Q: What does ML-r²SCAN give for Ba8La3Y9In20Pd4 (C2)?
A: The plasma frequency is 1.59 eV.

Q: What does ML-r²SCAN give for PdCu3Zn2 (C2/m)?
A: The plasma frequency is 7.06 eV.

Q: What does ML-r²SCAN give for YSb4Pd2Pb (Fd-3m)?
A: The plasma frequency is 3.48 eV.

Q: What does ML-r²SCAN give for Sc2ZrRh3 (P4/mmm)?
A: The plasma frequency is 4.88 eV.

Task: estimate the ML-r²SCAN result for La2AlGa4Ge4Pd (Cmmm).
Answer: plasma frequency 4.10 eV

Task: estimate the ML-r²SCAN result for Mg4Mn3Ga3 (Pbcn).
Answer: plasma frequency 2.50 eV

Task: estimate the ML-r²SCAN result for Ni2Au3Rh2 (P-1).
Answer: plasma frequency 4.23 eV

Task: estimate the ML-r²SCAN result for AlVPd10F2 (Pmma).
Answer: plasma frequency 2.77 eV